Properties predicted by machine learning for known or invented materials (not first-principles results):

Mg$_{27}$BiTePbSe$_{14}$S$_{12}$ [R3m] was studied in ML-r2SCAN+rVV10, where its average lattice thermal conductivity κ$_L$ at 300 K without isotope scattering (Boltzmann transport equation, r2SCAN) equals 5.1 W/m·K.
Within ML-r2SCAN+rVV10, RaPtS$_2$ [Cmcm] (for T = 300 K) is found to have an isotopically pure κ$_{ph}$ of 2.69 W/m·K.
Within ML-DFT (r2SCAN), Na$_2$Sn$_3$O$_7$ [Pnma] is found to have an average lattice thermal conductivity κ$_L$ at 300 K without isotope scattering (Boltzmann transport equation, r2SCAN) of 3.10 W/m·K.
Mg7Al22O40 [C2] (at 300 K) was studied in ML-DFT (r2SCAN), where its isotopically pure κ$_{ph}$ equals 21.0 W/m·K.